Machine-learning estimates, not calculations

{"compound": "TlF3(101) [Pnma] on SiO2(100) [P41212]", "method": "surrogate r2SCAN+rVV10", "interfacial work of separation [J/m2]": 2.3}
{"compound": "Hf3AlN(001) [Cmcm] on PtSn2(110) [Fm-3m]", "method": "surrogate r2SCAN+rVV10", "interfacial work of separation [J/m2]": 2.3}